{"formula": "GdCeS₃", "sg": "Pnma, orthorhombic", "xc": "ML-r2SCAN meta-GGA", "formation energy [eV per atom]": -2.41}
{"formula": "ScRu on GaP(001)", "xc": "ML-r2SCAN meta-GGA", "interface energy [J/m²]": -0.58}